Properties predicted by machine learning for real and hypothetical materials (not first-principles results):

When the In0.625Ga0.375As0.6875P0.3125/MgSSe (Se fraction 0.375) heterojunction grown on AlAs0.625Sb0.375(001) is calculated with ML-HSE06 with spin–orbit coupling (remark: this method failed a lab check), the conduction band step from In0.625Ga0.375As0.6875P0.3125 to MgS0.625Se0.375 is 1.0 eV.
When In0.25Ga0.75As0.4375P0.5625/Ge0.9375Sn0.0625 on GaAs(110) is calculated with ML-HSE06 with spin–orbit coupling (remark: this method failed a lab check), the conduction band step from In0.25Ga0.75As0.4375P0.5625 to Ge0.9375Sn0.0625 is -0.2 eV.
We ran ML-HSE06 with spin–orbit coupling on In0.875Al0.125As/InAs0.125P0.5625Sb0.3125 on GaSb(001) (remark: this method failed a lab check) and found that its conduction band step from In0.875Al0.125As to InAs0.125P0.5625Sb0.3125 is 0.2 eV.
We ran ML-HSE06 with spin–orbit coupling on Ge/Zn0.0625Cd0.9375S on Si0.75Ge0.25(001) (remark: this method failed a lab check) and found that its conduction band step from Ge to Zn0.0625Cd0.9375S is -0.6 eV.
When the Ge/SiGe (Ge fraction 0.15625) heterojunction grown on Si(001) is calculated with ML-HSE06 with spin–orbit coupling (remark: this method failed a lab check), the conduction band step from Ge to Si0.84375Ge0.15625 is -0.4 eV.
When the In0.375Al0.5625Ga0.0625N/Mg0.375Cd0.125Zn0.5O heterojunction grown on GaN(0001) is calculated with ML-HSE06 with spin–orbit coupling (remark: this method failed a lab check), the conduction band step from In0.375Al0.5625Ga0.0625N to Mg0.375Cd0.125Zn0.5O is 0.2 eV.
We ran ML-HSE06 with spin–orbit coupling on the InAlN (In fraction 0.0625)/AlGaN (Al fraction 0.875) heterojunction grown on Al0.625Ga0.375N(10−10) (remark: this method failed a lab check) and found that its conduction band step from In0.0625Al0.9375N to Al0.875Ga0.125N is 0.2 eV.
When the GaAsP (P fraction 0.4375)/GaAsP (P fraction 0.1875) heterojunction grown on AlAs0.4375P0.5625(001) is calculated with ML-HSE06 with spin–orbit coupling (remark: this method failed a lab check), the conduction band step from GaAs0.5625P0.4375 to GaAs0.8125P0.1875 is -0.1 eV.
When the SiGe (Ge fraction 0.5)/Ge heterojunction grown on Ge0.9Sn0.1(110) is calculated with ML-HSE06 with spin–orbit coupling (remark: this method failed a lab check), the conduction band step from Si0.5Ge0.5 to Ge is 0.1 eV.
We ran ML-HSE06 with spin–orbit coupling on Al0.3125Ga0.6875As0.6875Sb0.3125/Al0.25Ga0.75As0.5Sb0.5 on InP(001) (remark: this method failed a lab check) and found that its conduction band step from Al0.3125Ga0.6875As0.6875Sb0.3125 to Al0.25Ga0.75As0.5Sb0.5 is 0.1 eV.
We ran ML-HSE06 with spin–orbit coupling on the InGaAs (In fraction 0.4375)/Si0.625Ge0.3125Sn0.0625 heterojunction grown on InP(001) (remark: this method failed a lab check) and found that its conduction band step from In0.4375Ga0.5625As to Si0.625Ge0.3125Sn0.0625 is 0.0 eV.
When the MgZnO (Mg fraction 0.1875)/CdZnO (Cd fraction 0.125) heterojunction grown on In0.125Ga0.875N(0001) is calculated with ML-HSE06 with spin–orbit coupling (remark: this method failed a lab check), the conduction band step from Mg0.1875Zn0.8125O to Cd0.125Zn0.875O is -0.6 eV.